AgMn2GaSe4 [I-42m] | ML-r2SCAN+rVV10 | hole mass 1.70 m_e
Sn3As4 [#215] | ML-r2SCAN and r2SCAN+rVV10 | static permittivity 17.5
Si6P2Se3S [#12] | ML-r2SCAN+rVV10 | bulk modulus 34.7 GPa
ZnxCd1−xSe (x = 0.375)–InxGa1−xP (x = 0.875) heterointerface on In0.375Al0.625As(001) | ML-HSE06+SOC (remark: this method failed a lab check) | electron barrier from the first layer into the second 0.19 eV
indium [#139], dilute Mn solute | ML-DFT-r2SCAN | heat of solution from its element 0.41 eV
LuNi4P2 [#136], vacancy-mediated nickel self-diffusion, path: the easiest | ML-r2SCAN on a learned potential's paths | migration barrier 1.19 eV
Ta2AlGaO8 [#160] | ML-DFT-r2SCAN | bulk modulus 231 GPa
MgCu23Al8 [#225] | ML-DFT-r2SCAN | predicted band gap 0.00 eV
Li4CuOsO6 [#5], (221) facet | ML-DFT-r2SCAN | surface energy 0.84 J/m²
GeBrF [#62], (010) facet | ML-DFT-r2SCAN | ionization potential 6.78 eV
Ba9SrIn14O31 [#62], C_O center | ML-r2SCAN with HSE06 band edges (remark: further charges may be stable) | transition level above valence band (0/-1) 2.23 eV
Sc2NiGe6 [#64], (001) facet | ML-BEEF-vdW, on RPBE's structures | adsorption energy of CH3 by BEEF-vdW 0.52 eV
ReCd11P24 [C222] | ML-DFT-r2SCAN | energy of formation -0.09 eV per atom
monolayer α-In2Se3 (octahedral In down) on Ni(111) | ML-r2SCAN+rVV10 with HSE06 band edges (remark: this method failed a lab check) | electron barrier -0.32 eV
NiPd3Ge4 [#11], Ni and Pd on each other's sites, charge: 0 | ML-DFT-r2SCAN | energy to exchange two nearby atoms 0.13 eV
Al2Ti7O15 [#12] | ML-r2SCAN+U+rVV10 | shear modulus 83 GPa